# Properties predicted by machine learning for real and hypothetical materials (not first-principles results)

Task: estimate the ML-r2SCAN with HSE06 band edges result for holmium at an interstitial site in BaLaCuO3 (barium lanthanum copper oxide) (space group Cmcm) (defect formation energy minimized over growth conditions) (remark: further charges may be stable).
Answer: formation energy (E_F = E_g/2) 4.5 eV

Q: What does ML-HSE give for HgTiO3 (space group R3c)?
A: The estimated energy gap is 2.9 eV.